These calculated values have been blurred a little, so none is exact.

If approximate r2SCAN meta-GGA is used for Si substituting for Al or Ga at the AlAs/GaAs(001) interface (0.78×10¹⁴ per cm²), the resulting dopant energy at the interface relative to that in bulk GaAs is about 0.11 eV.
As for Se in place of As at the interface of Al0.5Ga0.5As on GaAs(001) (1.56×10¹⁴ per cm²), the dopant energy at the interface relative to that in bulk GaAs with approximate HSE06 hybrid DFT comes out at -0.1 eV.
Based on approximate HSE06 hybrid DFT, the solute segregation energy ΔE_seg referenced to a bulk-like site in Si for magnesium substituted for germanium or silicon at the interface of Ge grown on Si(110) (1.59×10¹⁴ per cm²) is estimated at -1.14 eV.
What does approximate HSE06 hybrid DFT give for the solute segregation energy ΔE_seg referenced to a bulk-like site in Si of Sn substituting for Ge or Si at the Si/Si₀.₇₅Ge₀.₂₅(001) interface (1.66×10¹⁴ per cm²) (remark: the alloy is an ordered stand-in)? about 0.0 eV.
Going by approximate r2SCAN meta-GGA, the dopant energy at the interface relative to that in bulk GaP for an interstitial fluorine impurity at the film-substrate interface of GaP on Si(001) (0.84×10¹⁴ per cm²) should be about -0.25 eV.
At the approximate r2SCAN meta-GGA level, the solute segregation energy ΔE_seg referenced to a bulk-like site in Si for thallium occupying Ge or Si lattice sites at the interface of Si₀.₅Ge₀.₅ on (001)-oriented silicon (1.69×10¹⁴ per cm²) (remark: the alloy is an ordered stand-in) is -0.3 eV.
